# Output of a DFT surrogate for known or invented materials

| crystal | space group | case | functional | remark | result |
|---|---|---|---|---|---|
| amorphous Si49Sc30Al21 oxynitride with 17% N | - | - | ML-r2SCAN | a learned potential made the glass | estimated E$_{g}$ including tail states 3.42 eV |
| monoclinic AsHg14NdSe29Si7 | C2/m | - | ML-r2SCAN+rVV10 | - | lattice contribution to the thermal conductivity at 300 K (directional average, single isotope per element, r2SCAN + BTE) 0.32 W m-1 K-1 |
| ScGa2 on β-Ga2O3(001) | - | - | ML-r2SCAN with HSE06 band edges | this method failed a lab check | Schottky barrier height for electrons -0.07 eV |
| CaMgCdAs$_{2}$ | P3m1, #156 | - | ML-r2SCAN | - | lattice contribution to the thermal conductivity at 300 K (directional average, single isotope per element, r2SCAN + BTE) 3.10 W m-1 K-1 |
| AlAu/amorphous Al$_{2}$O$_{3}$, with 7 interfacial O atoms per nm² | - | - | ML-r2SCAN | a learned potential made the glass | unrelaxed interfacial separation energy per unit area 3.41 J m-2 |
| PbTe(110) (Fm$\bar{3}$m) with a GeSe(001) (Pnma) overlayer | - | - | ML-r2SCAN+rVV10 with HSE06 band edges | - | valence band offset E$_{v}$(GeSe) − E$_{v}$(PbTe) 0.12 eV |
| metallic silver | P6$_{3}$/mmc, #194 | isolated Mn impurity | ML-r2SCAN | - | dissolution energy from the elemental solute 0.23 eV |
| SnO$_{2}$(100) (P4$_{2}$/mnm) with a CdO(100) (Fm$\bar{3}$m) overlayer | - | - | ML-r2SCAN+rVV10 with HSE06 band edges | - | valence band offset E$_{v}$(CdO) − E$_{v}$(SnO$_{2}$) 1.32 eV |
| monoclinic Ir4AgAlCs12 | C2/m, monoclinic | (10-1)-oriented surface | ML-r2SCAN | - | surface formation energy 0.11 J m-2 |
| C:H glass (56 at.% H, 1.737 g/cc) | - | - | ML-r2SCAN+rVV10 | a learned potential made the glass | elastic modulus (E) 89 GPa |
| cotunnite strontium difluoride | - | point defect Sm$_\text{Sr}$, growth conditions giving the lowest defect formation energy | ML-r2SCAN with HSE06 band edges | further charges may be stable | defect formation enthalpy with the Fermi energy at midgap -2.35 eV |
| amorphous Ga45Mg30Sc25 oxynitride with 21% N | - | - | ML-HSE06 | a learned potential made the glass | estimated E$_{g}$ including tail states 3.58 eV |